According to ML-r2SCAN+D3, amorphous Ge24As29Sb7S34Te6 (remark: a learned potential made the glass) has a ΔE_form of -0.06 eV/atom.
According to ML-DFT (r2SCAN), a-Si₀.₄₅La₀.₃₆Sc₀.₁₉O₀.₉₇N₀.₅ (remark: a learned potential made the glass) has a ΔE_form of -2.70 eV/atom.
According to ML-DFT (r2SCAN), a-(Ta₂O₅)₀.₄₅₆(Al₂O₃)₀.₃₃(La₂O₃)₀.₁₅₅(SiO₂)₀.₀₅₈ (remark: a learned potential made the glass) has a ΔE_form of -3.15 eV/atom.
At the ML-r2SCAN+D3 level, amorphous Si23Se59Te18 (remark: a learned potential made the glass) shows a ΔE_form of -0.24 eV/atom.
According to ML-r2SCAN+D3, a-As₁₄Sb₈Te₆₁Se₁₇ (at.%) (remark: a learned potential made the glass) has a ΔE_form of 0.06 eV/atom.
At the ML-r2SCAN+D3 level, amorphous Ge18Ta17Se65 (remark: a learned potential made the glass) shows a ΔE_form of -0.48 eV/atom.
At the ML-DFT (r2SCAN) level, a-Al₀.₆₈Ga₀.₃₂O₀.₇₇N₀.₄₉ (remark: a learned potential made the glass) shows a ΔE_form of -2.11 eV/atom.
At the ML-r2SCAN+D3 level, a-Si₂₇Sb₃Te₂₄Se₄₆ (at.%) (remark: a learned potential made the glass) shows a ΔE_form of -0.23 eV/atom.
According to ML-DFT (r2SCAN), a-SiO₂–Sc₂O₃ (93 mol% SiO₂, 7 mol% Sc₂O₃) (remark: a learned potential made the glass) has a ΔE_form of -2.99 eV/atom.
At the ML-r2SCAN+D3 level, amorphous As44Ge12Se44 (remark: a learned potential made the glass) shows a ΔE_form of -0.03 eV/atom.
According to ML-r2SCAN+D3, a-Si₂₂Sb₁₆Se₆₂ (at.%) (remark: a learned potential made the glass) has a ΔE_form of -0.32 eV/atom.
At the ML-r2SCAN+D3 level, a-Ga₁₄Si₁₃As₁₅Se₅₈ (at.%) (remark: a learned potential made the glass) shows a ΔE_form of -0.34 eV/atom.